Output of a DFT surrogate for possibly hypothetical materials

We ran ML-r2SCAN on triclinic NbPO$_{4}$ (#2) and found that its effective mass of a hole (m*$_{h}$) is 3.23 m_e.

We ran ML-HSE06 with spin-orbit coupling where it matters, averaged at 300 K, over all directions on SnCd4Te5 (P21) (carriers: both) and found that its ⟨m$_{h}$*⟩ (HSE06) is 0.55 m_e.

When triclinic NaSb$_{2}$PO$_{12}$S$_{2}$ (#2) is calculated with ML-r2SCAN, the effective mass of a hole (m*$_{h}$) is 3.07 m_e.

We ran ML-r2SCAN+rVV10 on ScNa₃I₄Br₂ (Pnma, No. 62) and found that its effective mass of a hole (m*$_{h}$) is 1.69 m_e.

When triclinic Zn$_{3}$La$_{4}$CO$_{12}$ (#2) is calculated with ML-r2SCAN+U, the effective mass of a hole (m*$_{h}$) is 2.03 m_e.

We ran ML-r2SCAN on orthorhombic ZrMgKF$_{7}$ (#39) and found that its effective mass of a hole (m*$_{h}$) is 18.6 m_e.

We ran ML-r2SCAN on monoclinic Mo$_{2}$YN$_{5}$ (#14) and found that its effective mass of a hole (m*$_{h}$) is 1.93 m_e.

When C10H12N4OS (P-1) is calculated with ML-r2SCAN+rVV10, the effective mass of a hole (m*$_{h}$) is 8.2 m_e.

When orthorhombic ordered Zn$_{0.5}$Cd$_{0.5}$S (#31) is calculated with ML-r2SCAN+rVV10, the effective mass of a hole (m*$_{h}$) is 0.87 m_e.

We ran ML-r2SCAN on tetragonal LaMnFrF$_{6}$ (#102) and found that its effective mass of a hole (m*$_{h}$) is 21.8 m_e.

We ran an ML model of a calculation of effective masses (r2SCAN on HSE06's structure, without spin-orbit coupling) on triclinic Pb$_{12}$O$_{17}$ (#2) and found that its avg. m$_{h}$* is 2.91 m_e.

When cubic TaZrBaKO$_{6}$ (#216) is calculated with ML-r2SCAN, the effective mass of a hole (m*$_{h}$) is 2.30 m_e.

When TeO3 (P212121) is calculated with ML-r2SCAN, the effective mass of a hole (m*$_{h}$) is 5.7 m_e.

When orthorhombic ordered Ce$_{3}$Mo$_{0.25}$W$_{0.75}$N$_{6}$ (#72) is calculated with ML-r2SCAN, the effective mass of a hole (m*$_{h}$) is 1.80 m_e.

When tetragonal RbGeNbO$_{5}$ (#84) is calculated with ML-r2SCAN, the effective mass of a hole (m*$_{h}$) is 4.4 m_e.

When monoclinic SnBe$_{2}$Ag$_{2}$S$_{5}$ (#9) is calculated with ML-r2SCAN+rVV10, the effective mass of a hole (m*$_{h}$) is 0.99 m_e.

We ran ML-r2SCAN+U+rVV10 on monoclinic SnNi$_{2}$In$_{3}$Cl$_{9}$ (#6) and found that its effective mass of a hole (m*$_{h}$) is 1.80 m_e.

When CaCN2 (Pnma) is calculated with ML-r2SCAN, the effective mass of a hole (m*$_{h}$) is 1.64 m_e.

When trigonal ordered Cs$_{0.5}$K$_{0.5}$TlTe (#164) is calculated with ML-r2SCAN+rVV10, the effective mass of a hole (m*$_{h}$) is 0.67 m_e.

When monoclinic CuEuKH$_{4}$ (#11) is calculated with ML-r2SCAN, the effective mass of a hole (m*$_{h}$) is 21.0 m_e.

When monoclinic Co$_{4}$LaSr$_{3}$O$_{12}$ (#6) is calculated with ML-r2SCAN+U, the effective mass of a hole (m*$_{h}$) is 4.8 m_e.

When monoclinic AlCuF$_{6}$ (#12) is calculated with ML-r2SCAN+rVV10, the effective mass of a hole (m*$_{h}$) is 7.7 m_e.

When monoclinic RhZn$_{2}$SrO$_{5}$ (#13) is calculated with ML-r2SCAN, the effective mass of a hole (m*$_{h}$) is 3.7 m_e.

When AlInCl6 (C2) is calculated with ML-r2SCAN+rVV10, the effective mass of a hole (m*$_{h}$) is 2.88 m_e.

We ran ML-r2SCAN+rVV10 on triclinic C$_{8}$H$_{9}$CuN$_{5}$O$_{3}$S (#2) and found that its effective mass of a hole (m*$_{h}$) is 11.2 m_e.

When rhombohedral SNi$_{4}$O$_{8}$ (#166) is calculated with ML-r2SCAN+U, the effective mass of a hole (m*$_{h}$) is 2.87 m_e.

We ran ML-r2SCAN+U on rhombohedral CrScO$_{3}$ (#161) and found that its effective mass of a hole (m*$_{h}$) is 6.4 m_e.

We ran ML-r2SCAN on triclinic ordered Cs$_{3.5}$Na$_{0.5}$ZnO$_{3}$ (#2) and found that its effective mass of a hole (m*$_{h}$) is 15.4 m_e.

We ran ML-r2SCAN+U on trigonal Ni$_{3}$V$_{4}$O$_{9}$ (#150) and found that its effective mass of a hole (m*$_{h}$) is 9.2 m_e.

When monoclinic URb$_{3}$Te$_{4}$ (#13) is calculated with ML-r2SCAN+rVV10, the effective mass of a hole (m*$_{h}$) is 3.3 m_e.

We ran ML-HSE06 with spin-orbit coupling where it matters, averaged at 300 K, over all directions on trigonal CrO (#157) (carriers: holes) and found that its ⟨m$_{h}$*⟩ (HSE06) is 2.96 m_e.

When ScSbO4 (I41md) is calculated with ML-r2SCAN+rVV10, averaged at 300 K, the avg. m$_{h}$* is 1.88 m_e.